# Estimates from a network trained on simulations for known or invented materials (not first-principles results)

We ran ML-HSE06 on tetragonal Ba1 Cu1 Fe1 La1 O5 (P4mm) and found that its estimated band-gap energy is 2.43 eV. When oxygen-site fluorine (F_O) in hexagonal H3 N1 O6 Sr2 (P-62m) is calculated with ML-HSE06 (remark: further charges may be stable), the (0/-1) charge transition level above the VBM is 2.10 eV. When the NbC (100)/monolayer Sb2Te3 contact is calculated with ML-r2SCAN+rVV10, the ideal work of separation (unrelaxed) is 0.68 J m-2. We ran ML-r2SCAN+rVV10 on Pm-3m Mg3NF3 (100) covered by I4_1/amd Mg2NF (101) (remark: this method failed a lab check) and found that its W_sep is 1.93 J m-2. When the (111) surface of Zr2Ta3Ge4 (P-1) is calculated with ML-r²SCAN, the WF is 4.24 eV. We ran ML-r²SCAN on orthorhombic Ga4 Hf2 Ni1 Pd9 (Amm2) and found that its estimated band-gap energy is 0.00 eV. We ran ML-r²SCAN on a (111)-oriented surface of cubic strontium titanate (Pm-3m) (from the bulk band edges) and found that its ionization potential (IP) is 5.51 eV. When crystalline W3Y on amorphous HfO2 with 7 O/nm² between them is calculated with ML-r²SCAN (remark: a learned potential made the glass; this method failed a lab check), the effective work function is 3.56 eV.